Neural-network predictions for possibly hypothetical materials (not first-principles results):

Calculations on N/Co site exchange in Co2 N2 Y1 [I4/mmm, No. 139] (charge: 0) with ML-DFT (r2SCAN) yield a close anti-site pair energy of 5.41 eV.
With ML-DFT (r2SCAN), we obtain for Bi and Pt on each other's sites in Mg8Ga4Bi2SbPt3 [C2/c] (charge: 0) a close anti-site pair energy of 1.76 eV.
Calculations on In and Ti on each other's sites in Ti12In5C8 [P-6m2] (charge: 0) with ML-DFT (r2SCAN) yield a close anti-site pair energy of 4.07 eV.
With ML-r2SCAN+U, we obtain for Ir and W on each other's sites in NaMnIr5W3O22 [P-1] (charge: 0) a close anti-site pair energy of 0.06 eV.
Calculations on P/Ga site exchange in Ga2 O9 P2 Rb2 [P-1, No. 2] (charge: 0) with ML-DFT (r2SCAN) yield a close anti-site pair energy of 2.21 eV.
Calculations on Y and W on each other's sites in Y2W2O9 [Pbcn] (charge: 0) with ML-DFT (r2SCAN) yield a close anti-site pair energy of 3.70 eV.
Calculations on Cr and Mn on each other's sites in Sn2MnCrO6 [P-1] (charge: 0) with ML-r2SCAN+U yield a close anti-site pair energy of 0.30 eV.
With ML-DFT (r2SCAN), we obtain for Hf and Si on each other's sites in ErHfSi2 [Cmcm] (charge: 0) a close anti-site pair energy of 4.02 eV.
Calculations on Sb/Ge site exchange in Ge4 Sb1 [P3₁21, No. 152] (charge: 0) with ML-DFT (r2SCAN) yield a close anti-site pair energy of 0.30 eV.
With ML-r2SCAN+rVV10, we obtain for Cs/Pa site exchange in Cs5 Pa1 S5 [C2, No. 5] (charge: 0) a close anti-site pair energy of 2.51 eV.
Calculations on Co and Sn on each other's sites in CoSn [P6/mmm] (charge: 0) with ML-DFT (r2SCAN) yield a close anti-site pair energy of 3.10 eV.
With ML-DFT (r2SCAN), we obtain for Pd/Ag site exchange in Ag12 Pd15 Ti2 [I4/mmm, No. 139] (charge: 0) a close anti-site pair energy of 0.03 eV.